Values estimated by a neural network for materials that may not exist

We ran ML-r²SCAN+rVV10 on P21/m ZrS3(001) on F-43m ZnSe(110) (remark: this method failed a lab check) and found that its interfacial work of separation is 0.25 J/m².